Estimates for ideal, clean interfaces

Cmcm Nb2B3(111) on R-3 CaSnF6(11-20)
functional: ML-estimated r2SCAN+rVV10
remark: this method failed a lab check: work of separation
work per unit area to separate the interface into two free surfaces: 1.37 J/m^2

P42/mnm TaO2(101) on I4/mmm Sr4As2O(101)
functional: ML-estimated r2SCAN+rVV10
remark: this method failed a lab check: work of separation
work per unit area to separate the interface into two free surfaces: 1.4 J/m^2